Machine-learning estimates, not calculations

At the ML-predicted DFT-HSE06 level, the complex formed by a zinc atom occupying a carbon lattice site and a vanadium atom occupying a carbon lattice site in 4H-SiC (P6_3mc) shows a pairing energy (vanadium_C^+1 + Zn_C^-2 → (vanadium_C–Zn_C)^-1, positive if bound) of 1.39 eV. At the ML-HSE06 level, a nearest-neighbor pair of an extra, interstitial manganese atom and a lutetium atom occupying a hafnium site in monoclinic HfO2 (P21/c) shows an energy released by the reaction Lu_Hf(-1) + Mn_i(+2) → Lu_Hf–Mn_i(+1) of 0.7 eV. According to ML-predicted HSE06, the nearest-neighbour configuration of substitutional Si on the Al site and the In_Al substitutional defect in theta-Al2O3 (remark: shallow levels aren't counted) has a +1/-1 charge-state transition energy above the VBM of 5.96 eV. At the ML-predicted r2SCAN level, mobile interstitial Ni in the +1 charge state in GaN (wurtzite) shows a migration barrier of 0.88 eV. According to estimated HSE06, Fe on the Hf sublattice and Ge at a site normally held by Zr side by side in HfZrO4 (Pc) (an ordered alloy) has an energy released by the reaction Fe_Hf(-1) + Ge_Zr(0) → Fe_Hf–Ge_Zr(-1) of 0.14 eV.